Predictions of a model fitted to DFT for possibly hypothetical materials

With ML-DFT-r2SCAN, we obtain for TiCd on amorphous HfO2 (remark: a learned potential made the glass) an ideal work of separation with unrelaxed surfaces of 2.0 J/m2.